Machine-learning estimates, not calculations

Formula; Space group; Case; Theory; Remark; Result
α-GaN; -; C substitutional on Ga complexed with Cl at an interstitial site; surrogate DFT-HSE06; -; binding energy (positive if they attract) (C_Ga(+1) + Cl_i(+1) → C_Ga–Cl_i(+2)) 1.28 eV
theta-Al2O3; -; Se substitutional on O complexed with a Te substitutional on O; ML-estimated DFT-HSE06; -; binding energy (positive if they attract) (Fermi level at mid-gap) 0.35 eV
zinc blende BN; -; interstitial Pd diffusion, q = 0; surrogate DFT-r2SCAN; -; migration barrier 1.1 eV
α-quartz GeO2; #152; Zn substitutional on Ge complexed with H at an interstitial site; estimated DFT-HSE06; -; binding energy (positive if they attract) (Fermi level at the host's own trapped hole's level) 0.29 eV
α-CaF2; -; Hf substitutional on Ca complexed with the F self-interstitial; surrogate DFT-HSE06; -; binding energy (positive if they attract) (Hf_Ca(+2) + F_i(0) → Hf_Ca–F_i(+2)) 0.1 eV
ZnGaInO4; #10; Te substitutional on O complexed with an In-site vacancy, an ordered alloy; estimated DFT-HSE06; shallow levels aren't counted; transition level above valence band (+4/+3) 0.39 eV
bixbyite In2O3; #206; Be substitutional on In complexed with a Cl substitutional on O; ML-DFT-HSE06; shallow levels aren't counted; transition level above valence band (+1/0) 0.66 eV
beta-Si3N4; P63/m; Te on N's site next to Ti on Si's site; ML-DFT-HSE06; -; binding energy (positive if they attract) (between neutral defects) 2.68 eV
wurtzite AlN; P63mc; interstitial Al next to interstitial N; surrogate DFT-HSE06; -; binding energy (positive if they attract) (between neutral defects) 6.03 eV
monoclinic HfO2; #14; N substitutional on O complexed with a Sn substitutional on Hf; surrogate DFT-HSE06; shallow levels aren't counted; transition level above valence band (-1/-3) 4.99 eV
diamond cubic Si; #227; B at a substitutional site complexed with S at a substitutional site; ML-estimated DFT-HSE06; -; binding energy (positive if they attract) (Fermi level at the valence band's top) 0.8 eV
3C-SiC; #216; B substitutional on C complexed with a Ga substitutional on C; ML-predicted DFT-HSE06; -; binding energy (positive if they attract) (B_C(0) + Ga_C(+1) → B_C–Ga_C(+1)) 1.21 eV
cubic diamond (C); -; Be at a substitutional site complexed with Li at an interstitial site; ML-predicted DFT-HSE06; shallow levels aren't counted; transition level below conduction band (0/-1) 4.07 eV
tetragonal ZrO2; -; interstitial vanadium diffusion, q = 0; estimated DFT-HSE06; -; migration barrier 2.03 eV
cubic Y2O3; Ia-3; Mn on Y's site next to W on Y's site; ML-estimated DFT-HSE06; -; binding energy (positive if they attract) (Mn_Y(+1) + W_Y(+3) → Mn_Y–W_Y(+4)) -0.35 eV
rock salt TaC; -; V(Ta)-mediated S(Ta) diffusion; ML-estimated DFT-r2SCAN; -; migration barrier 4.82 eV
cubic BAs; -; C at an interstitial site complexed with Li at an interstitial site; ML-estimated DFT-HSE06; -; binding energy (positive if they attract) (Fermi level at the conduction band's bottom) 0.79 eV
MgO; #225; Nb substitutional on Mg complexed with F at an interstitial site; ML-DFT-HSE06; shallow levels aren't counted; transition level above valence band (0/-1) 5.79 eV
diamond-cubic Ge; -; interstitial Co diffusion, q = +2; surrogate DFT-r2SCAN; -; migration barrier 0.38 eV
hafnon (HfSiO4); -; Cl substitutional on O complexed with an O-site vacancy; estimated DFT-HSE06; shallow levels aren't counted; transition level above valence band (+1/0) 5.62 eV
tungstenite (WS2); #194; S on the W site complexed with the W self-interstitial; estimated DFT-HSE06; -; binding energy (positive if they attract) (S_W(0) + W_i(+1) → S_W–W_i(+1)) 2.32 eV
bixbyite Sc2O3; -; interstitial Hf diffusion, q = 0; ML-predicted DFT-r2SCAN; -; migration barrier 2 eV
A-La2O3; -; Cu at an interstitial site complexed with Li at an interstitial site; ML-estimated DFT-HSE06; shallow levels aren't counted; transition level below conduction band (0/-2) 0.13 eV
ZrN; Fm-3m; Sn migration by the vacancy mechanism, rock-salt, on Zr's site, paired with a vacancy of Zr; estimated DFT-r2SCAN; -; migration barrier 3.43 eV